Predictions of a model fitted to DFT (not first-principles results)

Sr4Mg8In2NiGe10 (R3)
functional: ML-r²SCAN
plasma energy: 1.92 eV

orthorhombic Ag1 Rb1 Se4 (P212121, #19), Cl incorporated on the Se sublattice (Cl_Se)
functional: ML-r²SCAN+rVV10 with HSE06 band edges
remark: further charges may be stable
ε(+/0) − Ev: 0.59 eV

Ag(110)/AgTaF6(102) interface
functional: ML-r²SCAN+rVV10 with HSE06 band edges
remark: this method failed a lab check
Ec − EF at the interface: 2.47 eV

triclinic Mn1 O14 S2 Sm2 Te2 (P-1, #2)
functional: ML-r²SCAN+U and HSE06
static k value: 9.1

orthorhombic Hg1 N1 P1 Si1 (I212121, #24), interstitial H atom (H_i)
functional: an ML model of the study of a defect (r²SCAN+rVV10, against HSE06's band edges)
remark: further charges may be stable
defect formation energy (DFE) with EF at the center of the band gap, under defect-favoring growth conditions: 0.77 eV

MgCd2ZnTe4 (I-4)
functional: ML-r²SCAN and r²SCAN+rVV10
electronic dielectric constant: 6.79

rhombohedral B2 Ga1 O6 Y1 (R-3, #148)
functional: ML-HSE06
estimated Eg: 6.93 eV

LaFe3 (R-3m), (0001) surface
functional: ML-r²SCAN
r²SCAN adsorption energy of S: -3.28 eV